Gd3Dy3SbAsO6 (space group P21) | ML-r2SCAN meta-GGA (remark: 4f moments left out) | logarithmic derivative of the magnetic moment with respect to volume 0.02
Sc3V4AgAsC5 (space group I-42m) | ML-r2SCAN meta-GGA | logarithmic derivative of the magnetic moment with respect to volume 5.34
Zr4ZnNi6Os6 (space group P4/mmm) | ML-r2SCAN meta-GGA | logarithmic derivative of the magnetic moment with respect to volume 5.71
Mn3VSn12Mo2 (space group P-1) | ML-r2SCAN meta-GGA | logarithmic derivative of the magnetic moment with respect to volume 1.24
SrMgNiF6 (space group P-31c) | ML-r2SCAN+U | logarithmic derivative of the magnetic moment with respect to volume -0.02
Gd4B3N4 (space group P2/m) | ML-r2SCAN meta-GGA | logarithmic derivative of the magnetic moment with respect to volume 0.05
V4Pd5Cu (space group P4/mmm) | ML-r2SCAN meta-GGA | logarithmic derivative of the magnetic moment with respect to volume 3.31
Zr4Co3Zn (space group Pmm2) | ML-r2SCAN meta-GGA | logarithmic derivative of the magnetic moment with respect to volume 3.52
NaCa2OsO6 (space group P2_1/c) | ML-r2SCAN meta-GGA | logarithmic derivative of the magnetic moment with respect to volume 0.18
Ta5TiMn3Nb6Fe3Rh3 (space group P-6m2) | ML-r2SCAN meta-GGA | logarithmic derivative of the magnetic moment with respect to volume 3.22
Fe5AlS8 (space group P3m1) | ML-r2SCAN meta-GGA | logarithmic derivative of the magnetic moment with respect to volume 0.44
Y2VAuN (space group P4/mmm) | ML-r2SCAN meta-GGA | logarithmic derivative of the magnetic moment with respect to volume 0.84
SrMn5O7 (space group Cmcm) | ML-r2SCAN+U | logarithmic derivative of the magnetic moment with respect to volume 0.16
MnRh4NiGa2 (space group P4/mmm) | ML-r2SCAN meta-GGA | logarithmic derivative of the magnetic moment with respect to volume 0.36
W2Co2Ag (space group P4/mbm) | ML-r2SCAN meta-GGA | logarithmic derivative of the magnetic moment with respect to volume 3.00
Pt2Cu (space group P21/m) | ML-r2SCAN meta-GGA | logarithmic derivative of the magnetic moment with respect to volume 4.43